{"formula": "Cr2MoAlO6", "sg": "P1", "xc": "ML-r2SCAN+U", "energy separation to the next valence band of the same spin [eV]": 0.258}
{"formula": "Ga2 Hf1", "sg": "Pnma", "xc": "ML-DFT-r2SCAN", "B/G": 1.66}
{"formula": "Bi1 Hf2 Zr1", "sg": "P2_1/m", "xc": "ML-DFT-r2SCAN", "g(EF) [per eV per atom]": 0.73}
{"formula": "Ga5 Sc4 Zr1", "sg": "P4/mmm", "xc": "ML-DFT-r2SCAN", "elastic tensor component C11 [GPa]": 113}
{"formula": "Cr1 Pd1", "sg": "Pm-3m", "xc": "ML-DFT-r2SCAN", "solar absorptance αs (opaque) [%]": 38.7}
{"formula": "Ga2 Sb6 Sc1 Ti3", "sg": "Pc", "xc": "ML-DFT-r2SCAN", "lattice vibrational free energy at 200 K [meV per atom]": 1.4}
{"formula": "Ba2CaO3", "sg": "Immm", "xc": "ML-r2SCAN+rVV10", "elastic tensor component C11 [GPa]": 142}
{"formula": "Co1 Ge2 Mg1", "sg": "Cmcm", "xc": "ML-DFT-r2SCAN", "σ_abs/V for a small spherical nanoparticle in water at λ = 700–1350 nm [μm²/μm³]": 4.71}